A fitted model's guesses (not simulated directly):

Calculations on NaC6H4O3N·H2O (P2_1/c, monoclinic) with ML-DD-r²SCANH yield a predicted band gap of 5.10 eV.
Calculations on NbBe15As16 (I-43m, cubic) with ML-DFT-HSE06 yield a predicted band gap of 0.15 eV.